Estimates for ideal, clean interfaces

Pnma SrGd2O4(001) on Fm-3m Rb2O(100) by ML-predicted r²SCAN+rVV10 → work of interfacial separation 0.58 J m⁻²
La (001) bonded to Ta-terminated TaN (10−12) (tungsten carbide type) by ML-predicted r²SCAN+rVV10 (remark: this method has passed no lab check, and failed one on pairs that react) → work of separation (WoS) 2.71 J m⁻²
Heusler Co2MnGe (100)/cubic TbHg (100) interface by ML-predicted r²SCAN+rVV10 → work of interfacial separation 3.77 J m⁻²
P63/mmc LiO(10-12) on P4/nmm PbClF(001) by ML-predicted r²SCAN+rVV10 → work of interfacial separation 0.76 J m⁻²